Estimates, from a fitted model

For each compound: ML-estimated bandgap [electron volts]; ML-estimated bulk modulus [GPa]; ML-estimated atomic volume [Å³/atom]; ML-estimated ion-clamped dielectric constant; ML-estimated hardness [GPa]
Li5.94Mg0.06PO5Br = 6.90 63 11.17 2.58 2.60
C3 La4 O6 S6 = 3.95 58 17.83 4.44 2.83
KSn0.1W1.9O6 (potassium tin tungsten oxide) = 3.22 94 14.37 4.25 5.4
Ir0.1Ru0.9Se2 (iridium ruthenium selenide) = 0.79 153 17.50 16.1 10.1
Cs1 S4 Si1 Y1 = 3.76 25.4 26.8 4.44 2.37
monoclinic O6 P2 Sn1 (Cc, monoclinic) = 5.07 30.7 14.04 3.04 4.23
Ca6CoN4.9O0.1 = 1.07 86 17.01 5.4 6.2
NaEr2AsS7 = 2.40 44.4 22.0 5.6 2.55
Ag0.105Cu0.315Bi2Se3 (silver copper bismuth selenide) = 0.64 42.5 27.5 17.0 1.13
PrGaSe3 (praseodymium gallium selenide) = 1.70 58 25.2 7.5 3.11
Ag1 I2 Nb1 O8 = 2.84 44.9 14.66 4.91 3.20
In4Cd0.3Bi2.7S10 (indium cadmium bismuth sulfide) = 1.52 40.8 23.5 8.8 1.65
Ba7.52Sr0.48Re2W3O24 = 2.77 79 14.65 4.21 4.88
BaLaAgS3 (barium lanthanum silver sulfide) = 2.67 51 25.7 5.8 2.16
SnH5CI2.32Br0.68N2 = 1.73 10.2 20.2 3.95 1.04
Zn0.6Ga2Cu0.4Hg4Te8 = 0.78 36.6 30.9 10.5 1.15
CuY2S4 (copper yttrium sulfide) = 1.56 76 21.7 6.6 3.56
K1.7Rb0.3Zn3Se4 = 2.87 29.2 26.1 4.79 1.20
YTlS2 (yttrium thallium sulfide) = 2.08 48.5 25.7 6.7 1.81
KSmGeTe4 = 1.07 19.2 34.8 7.8 1.59
Cs2AgBiBr4.96I1.04 = 2.21 22.0 37.5 4.83 0.71
Ge1 Hg3 Na2 S8 Si1 = 2.80 30.9 23.7 5.3 1.63
Ga2 S6 Si1 Sr1 = 3.64 45.9 22.0 5.1 5.00
CsHf0.56W1.44O6 (cesium hafnium tungsten oxide) = 3.51 74 15.83 3.95 4.86